Estimated by a model fitted to DFT

| compound | symmetry | case | method | result |
|---|---|---|---|---|
| 3C-SiC | - | tin incorporated on the carbon sublattice next to arsenic incorporated on the silicon sublattice | ML-HSE06 | pairing energy (neutral defects, positive if bound) 0.18 eV |
| β-Si3N4 | P6_3/m, no. 176 | silicon vacancy next to indium incorporated on the silicon sublattice | surrogate HSE06 | pairing energy (In_Si^-1 + V_Si^-3 ⇌ (In_Si-V_Si)^-4, positive if bound) -0.92 eV |